Ca2NiSrO6 (space group Cm) by ML-r²SCAN+U (remark: without LO-TO splitting) -> highest-frequency Γ mode without LO–TO splitting 770 cm-1
monolayer ZrNCl on ZrTe2 by ML-r²SCAN+rVV10 -> Wad (unrelaxed) 0.21 J/m2
CaMgBi13AsO24 (space group R-3m) by ML-r²SCAN+rVV10 -> incompressibility 73 GPa
In0.5625Al0.1875Ga0.25As0.625P0.375/Ga0.875Al0.125Sb heterostructure grown on AlSb(001) by ML-HSE06 + SOC (remark: this method failed a lab check) -> barrier height for holes going from In0.5625Al0.1875Ga0.25As0.625P0.375 to Al0.125Ga0.875Sb -0.49 eV
HgMg2S3 (space group Fdd2) by ML-hybrid DFT (HSE06) -> optical dielectric constant 4.71
InSe monolayer supported on NbN (100) by ML-r²SCAN+rVV10 with HSE06 band edges (remark: this method failed a lab check) -> Schottky barrier height for electrons 0.27 eV
KNbO3/PbTi0.75Zr0.25O3 heterostructure grown on KTaO3(001) by an ML model of a dielectric-dependent hybrid + SOC (remark: this method failed a lab check) -> barrier height for holes going from KNbO3 to PbZr0.25Ti0.75O3 -0.86 eV
SnS monolayer supported on Pt3Sn (111) by ML-r²SCAN+rVV10 -> Wad (unrelaxed) 1.67 J/m2